Output of a DFT surrogate for real and hypothetical materials (not calculations):

1. amorphous Si0.6Al0.4O0.72N0.72 on GaAs: ML-r2SCAN with hybrid band edges (remark: a learned potential made the glass; this method failed a lab check) conduction-edge offset (Si0.6Al0.4O0.72N0.72 minus GaAs) 2.58 eV
2. film of a-LaO0.91N0.39 on Ga2AsP: ML-r2SCAN with hybrid band edges (remark: a learned potential made the glass; this method failed a lab check) conduction-edge offset (La1O0.91N0.39 minus Ga2AsP) 0.50 eV
3. film of a-Ti0.9Ba0.1Se1.9 on gallium nitride: ML-r2SCAN with hybrid band edges (remark: a learned potential made the glass; this method failed a lab check) conduction-edge offset (Ti0.9Ba0.1Se1.9 minus GaN) 0.70 eV
4. film of a-Sc0.8Al0.2O1.5 on Ga2AsP: ML-r2SCAN with hybrid band edges (remark: a learned potential made the glass; this method failed a lab check) conduction-edge offset (Sc0.8Al0.2O1.5 minus Ga2AsP) 1.72 eV
5. amorphous HfZnO3 on 4H-SiC: ML-r2SCAN with hybrid band edges (remark: a learned potential made the glass; this method failed a lab check) conduction-edge offset (HfZnO3 minus 4H-SiC) -0.15 eV
6. film of a-Ga0.7La0.3O1.09N0.27 on gallium nitride: ML-r2SCAN with hybrid band edges (remark: a learned potential made the glass; this method failed a lab check) conduction-edge offset (Ga0.7La0.3O1.09N0.27 minus GaN) 0.81 eV
7. film of a-Tb0.6Zn0.4O1.3 on 4H-SiC: ML-r2SCAN with hybrid band edges (remark: a learned potential made the glass; this method failed a lab check; 4f levels left out) conduction-edge offset (Tb0.6Zn0.4O1.3 minus 4H-SiC) -0.76 eV
8. film of a-Nb0.6Si0.4O2.3 on gallium nitride: ML-r2SCAN with hybrid band edges (remark: a learned potential made the glass; this method failed a lab check) conduction-edge offset (Nb0.6Si0.4O2.3 minus GaN) 1.16 eV
9. film of a-HfO1.45N0.36 on tungsten disulfide monolayer: ML-r2SCAN with hybrid band edges (remark: a learned potential made the glass; this method failed a lab check) conduction-edge offset (Hf1O1.45N0.36 minus WS2) 1.69 eV
10. film of a-Ga0.6Hf0.4O1.7 on indium phosphide: ML-r2SCAN with hybrid band edges (remark: a learned potential made the glass; this method failed a lab check) conduction-edge offset (Ga0.6Hf0.4O1.7 minus InP) 1.53 eV
11. film of a-Mg0.7B0.3O1.15 on gallium nitride: ML-r2SCAN with hybrid band edges (remark: a learned potential made the glass; this method failed a lab check) conduction-edge offset (Mg0.7B0.3O1.15 minus GaN) 2.17 eV
12. amorphous Ge0.9Ti0.1O2 on monolayer MoS2: ML-r2SCAN with hybrid band edges (remark: a learned potential made the glass; this method failed a lab check) conduction-edge offset (Ge0.9Ti0.1O2 minus MoS2) 1.00 eV